Estimates from a network trained on simulations for known or invented materials (not simulated directly)

We ran ML-r²SCAN on Ti2Pd deposited on ZnO (000-1) and found that its interface energy is -3.6 J/m².